La3Al17Ni6Ge3P9 (P4mm)
functional: ML-DFT (r2SCAN)
plasma energy ħω_p: 2.56 eV

glassy SiO₂-Al₂O₃-TiO₂ (23.5 mol% Al₂O₃ and 12.3 mol% TiO₂, balance SiO₂)
functional: an ML model of a learned potential
mass density: 2.46 g/cm3

BaZnSb₂O₅(001) surface (P4mm), from the bulk band edges
functional: ML-hybrid DFT (HSE06)
ionization energy: 4.43 eV

Sr2Li2PrYS6 (P222)
functional: ML-DFT (r2SCAN)
static dielectric constant ε0: 13.7

ZrHg₂Al₅ (Pmma)
functional: ML-r2SCAN, quasi-harmonic to first order
mean linear thermal expansion coefficient at 300 K from r2SCAN: 15.9 ppm/°C

CaPdAg₅ (I-4m2)
functional: ML-DFT (r2SCAN)
plasma energy ħω_p: 5.48 eV

Gd₂RuO₅(001) surface (Cmcm), from the bulk band edges
functional: ML-DFT (r2SCAN)
ionization energy: 4.21 eV

Sn₃SSe₂(001) surface (C2/m)
functional: ML-r2SCAN+rVV10
surface formation energy: 0.28 J/m^2

CsTlTiS3 (P21/c)
functional: ML-DFT (r2SCAN)
hole effective mass: 1.69 m0

V₆SiC₃ (P2₁/m), neutral missing vanadium atom, μ_V at the V-rich limit
functional: ML-DFT (r2SCAN)
formation enthalpy: 2.75 eV

Li₂(NH₃)₂Te (P-3m1)
functional: ML-DFT (r2SCAN)
high-frequency dielectric constant ε∞ (r2SCAN): 3.53

glassy Al₀.₇₄B₀.₂₁Si₀.₀₅OxNy (N/(N+O) = 0.5)
functional: ML-r2SCAN+rVV10
remark: a learned potential made the glass
tensile modulus: 182 GPa

V₃Bi₂MoO₁₁ (P4)
functional: ML-r2SCAN+U and HSE06
electronic dielectric constant: 6.26

ZrRh₂ (P2₁/c)
functional: ML-DFT (r2SCAN)
formation energy from the elements: -0.80 eV atom⁻¹

Rh(111) on WB(112)
functional: ML-r2SCAN+rVV10
remark: this method failed a lab check
interface separation energy: 4.86 J/m^2

Na3ScO3 (P-1)
functional: ML-hybrid DFT (HSE06)
formation energy from the elements: -2.16 eV atom⁻¹

Sc₉NbW₂O₃ (Pm-3m)
functional: ML-DFT (r2SCAN)
estimated band gap: 0.00 eV

Sr₃Ge₂O₇ (I4/mmm)
functional: ML-DFT (r2SCAN)
shear modulus of elasticity: 93 GPa

HfPbO4 (P21/c), (010) surface, from the bulk band edges
functional: ML-DFT (r2SCAN)
ionization energy: 7.67 eV

glassy Bi₀.₈₂Zr₀.₁₈O₁.₅₉
functional: ML-r2SCAN with HSE06's shift
remark: a learned potential made the glass; this method failed a lab check
estimated Tauc bandgap Eg: 3.12 eV

Hf₄Ta₄As₃N₉ (Cc)
functional: ML-hybrid DFT (HSE06)
estimated band gap: 0.47 eV

GeAl (Cmcm)
functional: ML-r2SCAN+rVV10
shear modulus of elasticity: 32.2 GPa

Zr₃O(0001) on a NbTe₄(100) substrate
functional: ML-r2SCAN+rVV10
remark: this method failed a lab check
work of separation per unit area: 2.50 J/m^2

Ga(010) on LiYF₄(112)
functional: ML-r2SCAN+rVV10 with HSE06 band edges
electron barrier height: 4.12 eV

amorphous Ta81C19 oxide
functional: ML-r2SCAN+rVV10
remark: a learned potential made the glass
formation energy per atom: -2.88 eV atom⁻¹

CdZnS₂(112) surface (P-4m2)
functional: ML-DFT (r2SCAN)
ionization energy: 6.26 eV

glassy Al₂O₃/La₂O₃-doped SiO₂ (11.9 mol% Al₂O₃ and 7.1 mol% La₂O₃)
functional: ML-r2SCAN+rVV10
remark: a learned potential made the glass
tensile modulus: 72 GPa

LaEu₄Y₃Mn₄Si₈ (P1)
functional: ML-DFT (r2SCAN)
shear modulus of elasticity: 47.6 GPa

GaAs/Al0.6875Ga0.3125As0.75Sb0.25 on GaAs(001)
functional: ML-HSE06 + SOC
remark: this method failed a lab check
CBM of Al₀.₆₈₇₅Ga₀.₃₁₂₅As₀.₇₅Sb₀.₂₅ relative to GaAs: 0.18 eV

Mg₃P₂ (I-42d)
functional: ML-r2SCAN+rVV10
static dielectric constant ε0: 11.6

monolayer HfS2 on As(0001)
functional: ML-r2SCAN+rVV10 with HSE06 band edges
remark: this method failed a lab check
electron barrier height: 0.24 eV

Rb₂Hf₃O₆(O₂) (C2/m)
functional: ML-hybrid DFT (HSE06)
electronic dielectric constant: 2.99